Surrogate-model predictions for real and hypothetical materials (not calculations):

ML-DFT-r2SCAN run on rhombohedral YRa₂Pd₆Pt₃ in R3̄m, rhombohedral finished: ε2^inter(2 eV) = 21.4
ML-DFT-r2SCAN run on Sr2Zn4GeP3 in P-4m2 finished: ε2^inter(2 eV) = 7.3
ML-DFT-r2SCAN run on orthorhombic Ce₂ZnFe₁₃Ir₃Ru in Amm2, orthorhombic finished: ε2^inter(2 eV) = 25.3
ML-DFT-r2SCAN run on Zr2MnNi9 in P4/mmm finished: ε2^inter(2 eV) = 37.7
ML-r2SCAN+rVV10 run on BaZnBi in P63/mmc finished: ε2^inter(2 eV) = 20.1
ML-DFT-r2SCAN run on orthorhombic Sr₄Au₃Sn in Pmm2, orthorhombic finished: ε2^inter(2 eV) = 8.6
ML-DFT-r2SCAN run on tetragonal Pd₄Ag₃Te in I4/mmm, tetragonal finished: ε2^inter(2 eV) = 17.4
ML-r2SCAN+rVV10 run on cubic Ba₆Sn₂OSe in Fm3̄m, cubic finished: ε2^inter(2 eV) = 10.7
ML-DFT-r2SCAN run on monoclinic Ca₄PtIn in C2/c, monoclinic finished: ε2^inter(2 eV) = 10.3
ML-DFT-r2SCAN run on hexagonal VPd₃ in P6₃/mmc, hexagonal finished: ε2^inter(2 eV) = 32.5
ML-DFT-r2SCAN run on MnAl4BC2 in Pmn21 finished: ε2^inter(2 eV) = 12.8
ML-DFT-r2SCAN run on Mg3Zn3Si2 in Cmcm finished: ε2^inter(2 eV) = 30.9
ML-DFT-r2SCAN run on orthorhombic Ag₄InMn in Cmcm, orthorhombic finished: ε2^inter(2 eV) = 13.6
ML-DFT-r2SCAN run on hexagonal MgPdNi in P6̄m2, hexagonal finished: ε2^inter(2 eV) = 16.8
ML-DFT-r2SCAN run on orthorhombic Y₂Ni₂In in Immm, orthorhombic finished: ε2^inter(2 eV) = 17.4
ML-DFT-r2SCAN run on orthorhombic Ir₂BaLa in Cmcm, orthorhombic finished: ε2^inter(2 eV) = 16.5
ML-DFT-r2SCAN run on tetragonal Pd₂Cu₉Au in P4/mmm, tetragonal finished: ε2^inter(2 eV) = 13.6
ML-DFT-r2SCAN run on SrMgBi3 in I-4m2 finished: ε2^inter(2 eV) = 14.1
ML-DFT-r2SCAN run on orthorhombic Cu₃ZnIn₂ in Cmmm, orthorhombic finished: ε2^inter(2 eV) = 27.2
ML-DFT-r2SCAN run on tetragonal Y₂Ag₂In in P4/mbm, tetragonal finished: ε2^inter(2 eV) = 13.4
ML-DFT-r2SCAN run on tetragonal Sc₂Au₄ZnAl in P4/mmm, tetragonal finished: ε2^inter(2 eV) = 9.8
ML-DFT-r2SCAN run on orthorhombic NbVMg₂ in Immm, orthorhombic finished: ε2^inter(2 eV) = 25.4
ML-DFT-r2SCAN run on tetragonal LaInCa₄Ge₄ in P4/mmm, tetragonal finished: ε2^inter(2 eV) = 16.4
ML-DFT-r2SCAN run on rhombohedral Mg₄Ga₇Ge₂Rh₂ in R3m, rhombohedral finished: ε2^inter(2 eV) = 26.2
ML-DFT-r2SCAN run on orthorhombic Sr₃Sc₂Sb₂ in Immm, orthorhombic finished: ε2^inter(2 eV) = 6.57
ML-DFT-r2SCAN run on hexagonal SrIr₂Ga₉ in P6/mmm, hexagonal finished: ε2^inter(2 eV) = 37.3
ML-DFT-r2SCAN run on rhombohedral Ca₈C₄O in R3̄m, rhombohedral finished: ε2^inter(2 eV) = 4.44
ML-DFT-r2SCAN run on rhombohedral Ti₃Zn₄Ge₂ in R3̄m, rhombohedral finished: ε2^inter(2 eV) = 19.6
ML-DFT-r2SCAN run on hexagonal Sc₄YGeN₂ in P6̄m2, hexagonal finished: ε2^inter(2 eV) = 12.1
ML-DFT-r2SCAN run on Sc2Hf3Sb3 in P63/mmc finished: ε2^inter(2 eV) = 16.1
ML-DFT-r2SCAN run on HfMgIn in P3m1 finished: ε2^inter(2 eV) = 18.8
ML-DFT-r2SCAN run on orthorhombic WCoRuPt in Pmmm, orthorhombic finished: ε2^inter(2 eV) = 44.5